Machine-learning estimates, not calculations

Crystal	Symmetry	Case	Theory	Result
Si-I	-	single C interstitial with the Na interstitial as its nearest neighbour	ML-HSE06	binding energy with the Fermi level at mid-gap 0.64 eV
ferroelectric orthorhombic HfO2	-	one S atom in place of a host O atom directly beside Lu at a site normally held by Hf	surrogate HSE06	binding energy associated with Lu_Hf(-1) + S_O(-1) → Lu_Hf–S_O(-2) 0.03 eV
wurtzite GaN	P63mc	F substituting for N as a nearest neighbour of the Re_Ga substitutional defect	ML-HSE06	reaction energy gain for F_N(0) + Re_Ga(-1) → F_N–Re_Ga(-1) 1.12 eV
theta-Al2O3	C2/m	interstitial vanadium (V, which isn't a vacancy) next to interstitial vanadium (V, which isn't a vacancy)	ML-estimated DFT-HSE06	pairing energy for p-type limit, EF = Ev (isolated defects minus complex) -1.34 eV